Estimates, from a fitted model

For each compound: ML-estimated work function [eV]; ML-estimated bulk modulus [GPa]
Cu6 Y1 = 4.1 112
LaS3 = 4.8 54
Zn1.59Sn0.41N2 = 4.6 149
Fe1 S3 Ti1 = 5.2 62
K0.1Rb0.9Fe2P2 (I4/mmm) = 1.4 47.7
Ge1 Se6 Ta2 = 5.4 42.5
Pt0.1Ni0.9 = 5.0 197
Ca1 Mo2 O4 = 3.9 149